ML estimates for materials that may not exist.

## La2P2IrPb2O13 (space group No. 19)
ML-r2SCAN meta-GGA results
hole effective mass mp*: 11.4 mₑ